Estimates, from a fitted model

# ML-estimated elastic constant C11 [GPa]; ML-estimated thermal conductivity [W/(m K)]; ML-estimated modulus of compression [GPa]; ML-estimated Young modulus [GPa]; ML-estimated rigidity [GPa]
Mn3P7: 322 13.6 140 300 130
Ga3Sb7: 78 3.25 45 73 28.7
K4Cd2SiF12: 70 1.24 40 45 17.6
HfW3O8: 382 6.0 230 260 99
B12Ta: 470 46.0 250 460 198
AlSi: 143 23.2 80 120 47.2
LuAu3: 175 47.7 120 100 36.9
Zr0.25Ru0.75: 335 32.1 230 260 99
NaCl0.99Ga0.01: 48.8 5.7 25 35 14.4
TiNiP: 311 8.3 180 260 99
Cd3AsF3: 104 1.43 64 61 23.0
Na6Ba2Ti2O9: 107 1.74 61 80 32.3
Ca0.01Mg0.01Ti0.196Mn0.784CO3: 205 3.22 100 110 41.9
Co0.4Ir0.6O2: 317 28.8 250 220 83
Cd2Ge (Fm-3m): 90 17.6 59 65 25.5
BeSV: 214 16.3 110 200 82
Sr3Yb2O5Br2: 150 2.60 70 100 38.5
Fe0.75Ga0.25F3: 85 4.06 37 80 36.1
KNaSeO4: 58 1.58 31 43 17.4
ScRu2Sn2: 215 7.3 140 160 59
FeK: 26.1 14.2 14 14 5.6
Ti0.32Os0.68: 436 13.3 300 310 118
bismuth monosulfide: 78 0.94 40 45 18.1
Fe0.9Co0.1: 220 61 160 200 77